All results below come from a machine-learned surrogate that estimates what the named method would give; none is a calculation or measurement. Some random noise has been added.

For the best-site segregation energy of the Hf_i defect at the buried interface of CoSi-covered Ge(111) (remark: an idealized interface), ML-predicted r2SCAN yields -2.85 eV.
Q: What is the ML-predicted r2SCAN segregation energy (best interface site versus semiconductor bulk, negative values favour pile-up) for the Fe_i defect at the interface that Si(001) forms with PdGe (MnP type) (remark: an idealized interface)? A: about -2.14 eV.
Property: segregation energy (energy change on moving the dopant from inside the semiconductor to its most stable interface site); system: Ni3Ge on SiGe(001) with an interstitial Sc atom at the interface (remark: an idealized interface); ML-predicted r2SCAN value: -3.3 eV.
The dopant segregation energy obtained with ML-predicted r2SCAN for Be at a site normally held by Ge at the buried interface of LaSi-covered Ge(001) (remark: an idealized interface) is about -0.75 eV.
